Output of a DFT surrogate for materials that may not exist.

Q: What does ML-DFT (r2SCAN) give for the neutral Ge vacancy (V_Ge) in GaBeGe (P4/nmm) (Ge-rich limit)?
A: The formation energy is 0.60 eV.

Task: estimate the ML-DFT-PBEsol result for a neutral Al vacancy in Zr2ZnAl (I4/mmm) (Al-rich).
Answer: formation energy 2.80 eV

Task: estimate the ML-DFT (r2SCAN) result for a neutral S vacancy in YSiS3 (P-31m) (S-rich).
Answer: formation energy 3.33 eV

Task: estimate the ML-DFT (r2SCAN) result for the neutral Si vacancy (V_Si) in δ-SrSiO3 (Si-rich limit).
Answer: formation energy 12.47 eV

Q: What does ML-DFT (r2SCAN) give for the neutral Hf vacancy (V_Hf) in Pt2Rh3Hf2 (Pn-3m) (Hf-rich limit)?
A: The formation energy is 5.36 eV.

Q: What does ML-DFT (r2SCAN) give for the neutral O vacancy (V_O) in W2U2Cs2O13 (P-1) (O-rich limit)?
A: The formation energy is 3.40 eV.

Task: estimate the ML-DFT (r2SCAN) result for a neutral Cu vacancy in CuSbSe (Pnma) (Cu-rich).
Answer: formation energy 0.04 eV

Task: estimate the ML-DFT (r2SCAN) result for the neutral Al vacancy (V_Al) in AlTi2Sr2C4 (P4mm) (Al-rich limit).
Answer: formation energy 2.59 eV

Q: What does ML-DFT (r2SCAN) give for the neutral Si vacancy (V_Si) in InFe7Si2 (I4/mmm) (Si-rich limit)?
A: The formation energy is 2.31 eV.

Task: estimate the ML-DFT (r2SCAN) result for the neutral Sc vacancy (V_Sc) in Sc2TeO6 (P42/mnm) (Sc-rich limit).
Answer: formation energy 14.85 eV

Q: What does ML-DFT (r2SCAN) give for the neutral Si vacancy (V_Si) in Pd2HfSi2 (I4/mmm) (Si-rich limit)?
A: The formation energy is 1.76 eV.

Q: What does ML-r2SCAN+rVV10 give for the neutral Te vacancy (V_Te) in In2Ba4Te2O5 (P4/mbm) (Te-rich limit)?
A: The formation energy is 2.61 eV.

Task: estimate the ML-DFT (r2SCAN) result for the neutral Ga vacancy (V_Ga) in TiGaN2 (R-3m) (Ga-rich limit).
Answer: formation energy -0.73 eV

Q: What does ML-DFT (r2SCAN) give for the neutral Ga vacancy (V_Ga) in Sc4Ga3CuBa2 (P-4m2) (Ga-rich limit)?
A: The formation energy is 2.25 eV.

Task: estimate the ML-DFT-PBEsol result for the neutral Hf vacancy (V_Hf) in Zn2AuHf (I4/mmm) (Hf-rich limit).
Answer: formation energy 1.33 eV

Q: What does ML-DFT (r2SCAN) give for the neutral N vacancy (V_N) in MnCaLi3N3 (R-3) (N-rich limit)?
A: The formation energy is 2.79 eV.

Q: What does ML-DFT (r2SCAN) give for the neutral Sc vacancy (V_Sc) in Sc6Y3La3As13 (R-3m) (Sc-rich limit)?
A: The formation energy is 5.89 eV.

Task: estimate the ML-DFT (r2SCAN) result for the neutral O vacancy (V_O) in ZrAl2Sr3O9 (P2/m) (O-rich limit).
Answer: formation energy -0.04 eV

Q: What does ML-DFT (r2SCAN) give for the neutral B vacancy (V_B) in ZnB2Se4 (I-4) (B-rich limit)?
A: The formation energy is 2.44 eV.

Task: estimate the ML-DFT (r2SCAN) result for a neutral monovacancy (V_Zn) in Zn (Fm-3m) (Zn-rich limit).
Answer: formation energy 0.21 eV

Task: estimate the ML-r2SCAN+rVV10 result for the neutral Te vacancy (V_Te) in InZn2AgTe4 (I-42m) (Te-rich limit).
Answer: formation energy 2.41 eV

Task: estimate the ML-DFT (r2SCAN) result for a neutral Ni vacancy in NiAs2 (P6/mmm) (Ni-rich).
Answer: formation energy 1.42 eV

Q: What does ML-DFT (r2SCAN) give for the neutral N vacancy (V_N) in Si2ON2 (Cmc21) (N-rich limit)?
A: The formation energy is 6.23 eV.

Task: estimate the ML-DFT (r2SCAN) result for a neutral Be vacancy in K2BeO2 (P21/c) (Be-rich).
Answer: formation energy 6.63 eV

Q: What does ML-DFT (r2SCAN) give for the neutral Si vacancy (V_Si) in Pd5Si2 (C2/c) (Si-rich limit)?
A: The formation energy is 2.09 eV.

Task: estimate the ML-DFT (r2SCAN) result for a neutral O vacancy in RaGa2O4 (P63) (O-rich).
Answer: formation energy 4.16 eV

Task: estimate the ML-DFT (r2SCAN) result for the neutral Ga vacancy (V_Ga) in TaGa3Sr3Si2O14 (P321) (Ga-rich limit).
Answer: formation energy 9.50 eV

Q: What does ML-DFT (r2SCAN) give for the neutral Pt vacancy (V_Pt) in Pt2B (P-62m) (Pt-rich limit)?
A: The formation energy is 0.74 eV.

Q: What does ML-DFT (r2SCAN) give for a neutral In vacancy in InHf4Sn2N3 (R-3m) (In-rich)?
A: The formation energy is 0.99 eV.

Q: What does ML-DFT (r2SCAN) give for the neutral Hf vacancy (V_Hf) in Ni2HfSi2 (I4/mmm) (Hf-rich limit)?
A: The formation energy is 4.01 eV.

Q: What does ML-DFT-PBEsol give for the neutral C vacancy (V_C) in Ta3GeC (P-421m) (C-rich limit)?
A: The formation energy is 1.62 eV.

Task: estimate the ML-DFT (r2SCAN) result for the neutral O vacancy (V_O) in Ti3Ca2O8 (C2/m) (O-rich limit).
Answer: formation energy 5.83 eV